Machine-learning estimates for possibly hypothetical materials.

crystal & space group & system & method & result \\
\hline
ordered Mg$_{0.5}$Hg$_{0.5}$Cl$_2$ & P2/m, No. 10 & (001) facet & ML-r²SCAN+rVV10 & surface energy 0.1 J/m2 \\
LaPdCrO$_6$ & P-31c, No. 163 & absolute temperature 300 K & ML-r²SCAN & isotopically pure lattice thermal conductivity 4 W/(m K) \\
Ti$_5$P$_2$Te$_4$ & R-3m, No. 166 & - & ML-r²SCAN & phonon-limited resistivity at 300 K 92 μΩ cm \\
Mg$_8$CoAl$_{15}$O$_{32}$ & R-3m, No. 166 & (10-14) facet & ML-r²SCAN & surface energy 2.1 J/m2 \\